Estimated by a model fitted to DFT

Q: What does surrogate HSE06 give for an extra, interstitial potassium atom beside substitutional scandium on the hafnium sublattice in polar orthorhombic HfO2?
A: The neutral complex dissociation energy is 5.54 eV.